Neural-network predictions:

With ML-DFT-HSE06, we obtain for Mg2ZnBeTe4 (space group I-4) an estimated band gap of 2.97 eV.
With ML-HSE06 + spin-orbit coupling, we obtain for the GaAs₁₋ₓPₓ (x = 0.875)/In₀.₁₈₇₅Al₀.₁₈₇₅Ga₀.₆₂₅As heterojunction (substrate: GaAs₀.₄₃₇₅P₀.₅₆₂₅(001)) (remark: this method failed a lab check) an electron barrier from the first layer into the second of -0.11 eV.
Calculations on monoclinic Cd₂Be₂S₃Se (space group C2) with ML-r2SCAN and r2SCAN+rVV10 yield a static permittivity of 8.7.
Calculations on the 1L SnO/NbC(100) interface with ML-r2SCAN+rVV10 with HSE06 band edges (remark: this method failed a lab check) yield an electron barrier of 1.34 eV.
With ML-r2SCAN+U and HSE06, we obtain for Fe2(TeO3)F2 (space group Pnma) an electronic permittivity of 3.45.
With ML-r2SCAN with HSE06 band edges, we obtain for the point defect Hᵢ in rhombohedral AgBiSe₂ (space group R-3m) (in the growth that favours it most) (remark: further charges may be stable) a formation energy with Fermi level in mid gap of 1.50 eV.
With ML-DFT-HSE06, we obtain for monoclinic K₂ZrTl₃W₂Cl₁₅ (space group C2/m) an electronic permittivity of 3.43.
With ML-DFT-r2SCAN, we obtain for a (001) slab of monoclinic Sr₃Ag₂Sn₇ (space group P2/m) a work function of 3.91 eV.